We used a machine-learned model to estimate what the named method would give for every value below; these are not calculations or measurements. Some random noise has been added.

Modelling a Mg-for-Ge substitution next to a Si-for-Ge substitution in rutile GeO₂ (No. 136) with ML-predicted HSE06 hybrid DFT, one finds that the pair binding energy (neutral pair from neutral constituents, positive = bound) is 0.6 eV.
Turning to the iron interstitial at the Si(110) face beneath a layer of YCu5 (remark: an idealized interface), the ML-predicted r2SCAN meta-GGA bulk-to-interface transfer energy (dopant energy at the best interface site minus that in the semiconductor) amounts to about -2.3 eV.
The interface segregation energy (referenced to the dopant inside the semiconductor, negative if the best interface site attracts it) for a substitutional antimony atom at the boundary between Si(110) and a film of CuS2 (remark: an idealized interface), according to ML-predicted r2SCAN meta-GGA, is -0.53 eV.
With exchange and correlation described by ML-predicted HSE06 hybrid DFT, the E_bind for neutral pair from neutral constituents (isolated defects minus complex) for the (Cr_i + Si_O) complex in hexagonal La2O3 (P-3m1) is 3.53 eV.
ML-predicted r2SCAN meta-GGA | TiN(001) bonded to LiTaO3(11-20) (lithium niobate type) with 3.7e14 carbon atoms per square centimetre in between (remark: not checked against measurements) | work of separation | 0.9 J/m²
The binding energy of the complex (energy released on pairing) for neutral defects that ML-predicted HSE06 hybrid DFT assigns to a complex of an iron dopant on a germanium site and a vanadium dopant on a silicon site in zinc-blende SiGe (ordered alloy) is 2.2 eV.
What does ML-predicted r2SCAN meta-GGA give for the relaxed separation work of Re(0001)/MoO2(-101) (tugarinovite type) with a sheet density of 9.9e14 nitrogen atoms per cm² between film and substrate (remark: not checked against measurements)? about 0.36 J/m².
According to ML-predicted r2SCAN+rVV10, the separation energy per unit area (after relaxation, impurity kept on the side that minimizes the energy) for Ag(111) deposited over 2/3 ML of hydrogen on B-terminated HfB2(0001) (aluminium diboride type) (remark: this method has passed no lab check, and failed one on pairs that react) equals 1.50 J/m².
Based on ML-predicted r2SCAN meta-GGA, the work of separation (relaxed separated slabs minus the joined interface, per unit area, with the impurity on its preferred side) for In(101) deposited over 1.9 atoms/nm² of zirconium on SiC(11-20) (4H structure) (remark: not checked against measurements) is estimated at 1.5 J/m².
If you need the work of separation after relaxation for the TiN(001)/ZnTiO3(10-14) (ilmenite type) interface after the addition of carbon at an areal density of 6.2 nm^-2 (remark: this method failed a lab check: a work of adhesion's change between two substrates), ML-predicted r2SCAN+rVV10 gives 1.4 J/m².
Note on the interface between W(110) and TaN-terminated Ta2N(10-11) (ε-Fe2N type) containing 2.8e14 boron atoms per square centimetre (remark: not checked against measurements): relaxed adhesion energy (work per area to split the interface, minimized over which surface keeps the impurity) with ML-predicted r2SCAN meta-GGA is about 3.60 J/m².
